Surrogate-model predictions

According to ML-predicted r²SCAN+rVV10, orthorhombic Cu₃Al(100) with a cubic TiW(111) [bcc (111)] overlayer has a work of separation of 3.5 J/m².
At the ML-predicted r²SCAN+rVV10 level, Ag(001) in contact with Li₃PO₄(010) (remark: this method failed a lab check: a work of adhesion's change between two substrates) shows a work of separation of 0.5 J/m².
According to ML-predicted r²SCAN+rVV10, HfO₂(110) (Pca2₁) with a cubic MgTe₂(110) overlayer has a work of separation of 1.2 J/m².
At the ML-predicted r²SCAN+rVV10 level, hexagonal Pt₂Ge(101̄1) with a tetragonal TaMoN(001) overlayer shows a work of separation of 2.1 J/m².
At the ML-predicted r²SCAN+rVV10 level, tetragonal ZnSnP₂(100) with a cubic SrTiO₃(100) overlayer shows a work of separation of 0.6 J/m².
According to ML-predicted r²SCAN+rVV10, cubic Ti₃InN(100) with a cubic CoGa(110) overlayer has a work of separation of 3.4 J/m².
According to ML-predicted r²SCAN+rVV10, hexagonal Ti(0001) with an orthorhombic ZrPtGe(001) overlayer has a work of separation of 4.4 J/m².
According to ML-predicted r²SCAN+rVV10, Fm-3m Ag(110) on Pa-3 PtAs2(100) (remark: this method failed a lab check: work of separation) has a work of separation of 1.7 J/m².
At the ML-predicted r²SCAN+rVV10 level, Na(110) in contact with N-terminated Ti₃AlN(111) (remark: this method has passed no lab check, and failed one on pairs that react) shows a work of separation of 1.2 J/m².
At the ML-predicted r²SCAN+rVV10 level, hexagonal MoS₂(0001) with a tetragonal NbIr(110) overlayer (remark: this method failed a lab check: work of separation) shows a work of separation of 1.8 J/m².
According to ML-predicted r²SCAN+rVV10, Ce(001) in contact with W₂C(101) (remark: this method has passed no lab check, and failed one on pairs that react) has a work of separation of 4.1 J/m².
At the ML-predicted r²SCAN+rVV10 level, cubic ScPt₃(100) with a cubic YZn(100) overlayer shows a work of separation of 4.4 J/m².
According to ML-predicted r²SCAN+rVV10, P4/mcc TaTe4(100) on Pn-3m Ag2O(110) (remark: this method failed a lab check: work of separation) has a work of separation of 1 J/m².
According to ML-predicted r²SCAN+rVV10, cubic MgPd(100) with a hexagonal TiB₂(0001) overlayer has a work of separation of 4.3 J/m².
According to ML-predicted r²SCAN+rVV10, Im-3m Ta(110) on Pnma La2TiO5(001) (remark: this method failed a lab check: work of separation) has a work of separation of 2 J/m².
At the ML-predicted r²SCAN+rVV10 level, tetragonal WB(001) with an orthorhombic RuB₂(001) overlayer shows a work of separation of 3.6 J/m².